# Properties predicted by machine learning for real and hypothetical materials (not calculations)

orthorhombic indium oxide bromide (space group #59), (001) surface, from the bulk band edges
functional: ML-r²SCAN+rVV10
IP: 7.4 eV

GaVO4 (space group I-43d), (100) surface, from the bulk band edges
functional: ML-HSE06 hybrid DFT
IP: 9.5 eV

C12H25NO13 (space group P1), (11-2) surface, from the bulk band edges
functional: ML-HSE06 hybrid DFT
IP: 7.2 eV

Mg3Co2F12 (space group P-421m), (100) surface, from the bulk band edges
functional: ML-HSE06 hybrid DFT
IP: 11.2 eV

Li2GeIrO6 (space group R3), (01-12) surface, from the bulk band edges
functional: ML-r²SCAN+U
IP: 6.4 eV

cubic Mg₂RuH₆ (space group #225), (331) surface, from the bulk band edges
functional: ML-r2SCAN meta-GGA
IP: 6.3 eV

RbPuF4 (space group Pnma), (010) surface, from the bulk band edges
functional: ML-r²SCAN+U
IP: 3.5 eV

monoclinic Ba₂SrAs₂ (space group #14), (011) surface, from the bulk band edges
functional: ML-r²SCAN+rVV10
IP: 2.9 eV

triclinic Ta₃Nb₃In₂O₁₈ (space group #2), (001) surface, from the bulk band edges
functional: ML-r2SCAN meta-GGA
IP: 7.7 eV

rhombohedral CeZrV₂O₆ (space group #146), (011̄5) surface, from the bulk band edges
functional: ML-r²SCAN+U
IP: 3.6 eV

monoclinic YLiO₃ (space group #6), (102̄) surface, from the bulk band edges
functional: ML-r2SCAN meta-GGA
IP: 5.2 eV

SiBO2N (space group Ima2), (210) surface, from the bulk band edges
functional: ML-HSE06 hybrid DFT
IP: 8.4 eV

monoclinic AgTiVO₅ (space group #11), (011) surface, from the bulk band edges
functional: ML-HSE06 hybrid DFT
IP: 7.8 eV

tetragonal K₂CdGeSe₄ (space group #121), (101) surface, from the bulk band edges
functional: ML-r2SCAN meta-GGA
IP: 4.7 eV

orthorhombic Zn₂PdF₆ (space group #64), (100) surface, from the bulk band edges
functional: ML-r2SCAN meta-GGA
IP: 7.6 eV

trigonal Rb₃BiTe₃ (space group #164), (0001) surface, from the bulk band edges
functional: ML-r²SCAN+rVV10
IP: 3.5 eV

tetragonal Ba₂AcZr₃AsO₈ (space group #99), (110) surface, from the bulk band edges
functional: ML-r2SCAN meta-GGA
IP: 3.9 eV

CaNi4O8 (space group R-3m), (11-23) surface, from the bulk band edges
functional: ML-r2SCAN meta-GGA
IP: 5.8 eV

monoclinic Rb₂PuFe₆C₂Br₄O₇ (space group #5), (101) surface, from the bulk band edges
functional: ML-HSE06 hybrid DFT
IP: 5.4 eV

Sr3WS6 (space group P21/c), (10-1) surface, from the bulk band edges
functional: ML-HSE06 hybrid DFT
IP: 6.1 eV

monoclinic Ti₂W₃N₂O₁₅ (space group #14), (001) surface, from the bulk band edges
functional: ML-r²SCAN+U
IP: 8.0 eV

cubic lead disulfide (space group #205), (100) surface, from the bulk band edges
functional: ML-HSE06 hybrid DFT
IP: 4.4 eV

tetragonal Ca₃Cu₂O₆ (space group #139), (001) surface, from the bulk band edges
functional: ML-r²SCAN+U
IP: 5.2 eV

monoclinic K₄P₂Cr₆·4H₂O (space group #14), (210) surface, from the bulk band edges
functional: ML-r2SCAN meta-GGA
IP: 3.6 eV

orthorhombic Ag₂Ba₂P₂S₁₁ (space group #62), (001) surface, from the bulk band edges
functional: ML-HSE06 hybrid DFT
IP: 5.9 eV

monoclinic Li₂SnTeO₆ (space group #4), (102̄) surface, from the bulk band edges
functional: ML-HSE06 hybrid DFT
IP: 8.6 eV

monoclinic CuNi₂TeO₆ (space group #4), (010) surface, from the bulk band edges
functional: ML-r²SCAN+U
IP: 6.5 eV

orthorhombic KSiF₅ (space group #44), (051) surface, from the bulk band edges
functional: ML-r2SCAN meta-GGA
IP: 9.4 eV

iron ludwigite (Fe₃O₂(BO₃)) (space group #55), (010) surface, from the bulk band edges
functional: ML-r²SCAN+U
IP: 4.9 eV

DyTaO4 (space group P2/c), (010) surface, from the bulk band edges
functional: ML-HSE06 hybrid DFT
remark: 4f levels left out
IP: 8.8 eV

orthorhombic BiAgPtS₃ (space group #19), (001) surface, from the bulk band edges
functional: ML-r2SCAN meta-GGA
IP: 5.4 eV

trigonal lutetium sesquioxide (space group #164), (011̄1) surface, from the bulk band edges
functional: ML-HSE06 hybrid DFT
IP: 6.6 eV